{"compound": "amorphous Sb28S62Te10", "method": "ML-r2SCAN+D3", "remark": "a learned potential made the glass", "energy of formation per atom [eV atom⁻¹]": -0.1}
{"compound": "MoSi₂(110)/monolayer α-In₂Se₃ (octahedral In down) contact", "method": "ML-r2SCAN+rVV10 with HSE06 band edges", "remark": "this method failed a lab check", "n-SBH [eV]": -0.5}
{"compound": "glassy Mg₁₇.₆Si₁₂.₇La₁₀.₇O₅₉", "method": "ML-HSE06", "remark": "a learned potential made the glass", "estimated E_g (with band tails) [eV]": 5.4}
{"compound": "trigonal Zn₁₆In₈PN₇", "space_group": "P3m1, no. 156", "method": "ML-r²SCAN", "estimated energy band gap [eV]": 0.0}
{"compound": "orthorhombic platinum tin selenide (PtSnSe)", "space_group": "Pca2₁, no. 29", "system": "temperature: 300", "method": "ML-r²SCAN", "isotropic average of the lattice thermal conductivity tensor at 300 K without isotopic disorder (phonon Boltzmann equation, r2SCAN meta-GGA) [W/(m K)]": 10}
{"compound": "trigonal K₆MgSi₂O₈", "space_group": "P31m, no. 157", "method": "ML-r2SCAN, quasi-harmonic to first order", "mean linear thermal expansion coefficient at 300 K from r2SCAN [ppm/°C]": 18}
{"compound": "Pt2InAl", "space_group": "Fm-3m", "method": "ML-r²SCAN", "estimated energy band gap [eV]": 0.0}
{"compound": "glassy arsenic-selenium-sulfur (37 at.% As, 33 at.% Se and 30 at.% S)", "method": "ML-r2SCAN with HSE06's shift", "remark": "a learned potential made the glass; this method failed a lab check", "estimated optical gap E_opt from Tauc extrapolation [eV]": 1.8}
{"compound": "monoclinic ordered Si₀.₅Sn₂Ge₀.₅Te₀.₅Se₄.₅", "space_group": "C2, no. 5", "method": "ML-r2SCAN+rVV10", "compression modulus [GPa]": 21}
{"compound": "orthorhombic YCr₂Pt intermetallic", "space_group": "Cmcm, no. 63", "method": "ML-r²SCAN", "modulus of rigidity (G) [GPa]": 50}
{"compound": "Pm-3n Nb3Ge(110) on Fd-3m Ge(100)", "method": "ML-r2SCAN+rVV10", "remark": "this method failed a lab check", "interface separation energy [J m⁻²]": 3.8}
{"compound": "Sr(111) on a Mo₂N(001) substrate", "method": "ML-r2SCAN+rVV10", "remark": "this method failed a lab check", "work of interfacial separation per unit area [J m⁻²]": 1.8}